Learned estimates of DFT results for possibly hypothetical materials (not calculations)

Compound & Space group & System & Functional & Remark & Result \\
\hline
Ba2CdWO6 & P21/c & - & ML-r2SCAN meta-GGA & - & static ε_r 28.1 \\
Ga2O3(010) (β-gallia type) covered by Rh(001) & - & - & ML-r²SCAN+rVV10 with HSE06 band edges & - & n-type barrier height 1.32 eV \\
crystalline Zr3AlC4/a-Al2O3 & - & - & ML-r2SCAN meta-GGA & a learned potential made the glass & work of separation W_sep without relaxation 2.93 J/m2 \\
HfO2(001) (baddeleyite type) covered by Pd(111) & - & - & ML-r²SCAN+rVV10 with HSE06 band edges & - & n-type barrier height 2.29 eV \\
Hg0.375Cd0.625Se–In0.3125Al0.6875As heterointerface, pseudomorphic on InP(001) & - & - & ML-HSE06 + SOC & this method failed a lab check & band offset CBM(In0.3125Al0.6875As) − CBM(Hg0.375Cd0.625Se) 1.28 eV \\
Ti7Ca6Na2O21 & No. 62 & - & ML-r²SCAN+rVV10 & - & r2SCAN-BTE orientationally averaged lattice thermal conductivity at 300 K in the isotopically pure limit 2.61 W m⁻¹ K⁻¹ \\
CdCu2SiS4 & No. 82 & point defect H(i) & an ML model of the study of a defect (r²SCAN, against HSE06's band edges) & further charges may be stable & defect formation energy at mid-gap under the most favorable growth conditions 1.93 eV \\
GaAgTeS & No. 24 & absolute temperature 300 K & ML-r²SCAN+rVV10 & - & κ_L (isotopically pure) 0.58 W m⁻¹ K⁻¹ \\